# Output of a DFT surrogate for known or invented materials

| Crystal | Space group | Functional | Atomization energy per atom with SOC [eV/atom] |
|---|---|---|---|
| Fe53Ni | R32 | ML-r2SCAN | 4.5 |
| Sr2LaZrGa5Au6 | P2_1/m | ML-r2SCAN | 3.9 |
| Au7OSn2 | I4/mmm | ML-r2SCAN | 3.5 |
| NiGeS3 | C2/m | ML-r2SCAN+rVV10 | 4.0 |
| PtAu7 | Fm-3m | ML-r2SCAN | 3.8 |
| MgNb2Ir12Au | P-4 | ML-r2SCAN | 6.3 |
| K2CdI2F2 | I4/mmm | ML-r2SCAN+rVV10 | 3.1 |
| LiCa3LaTaCo3O14 | Amm2 | ML-r2SCAN | 5.6 |
| Fe6Al5Ir | Immm | ML-r2SCAN | 4.6 |
| ScB4 | P4/mbm | ML-r2SCAN | 6.3 |
| Rb2InCd2Te4 | C2/m | ML-r2SCAN+rVV10 | 2.5 |
| La3SnS3 | C222 | ML-r2SCAN | 5.4 |
| NiCrSe4 | C2/m | ML-r2SCAN+rVV10 | 3.6 |
| BaSr2Ca10La | R3m | ML-r2SCAN | 2.1 |
| Sc3Au4 | R-3 | ML-r2SCAN | 4.6 |
| Sb2Ta3Se6 | P6_3/mcm | ML-r2SCAN+rVV10 | 4.8 |